Learned estimates of DFT results for real and hypothetical materials (not first-principles results).

[ML-r²SCAN] MnPd2Pt5 [I4/mmm]: plasmonic FOM (−Re ε/Im ε) at 633 nm = 0.6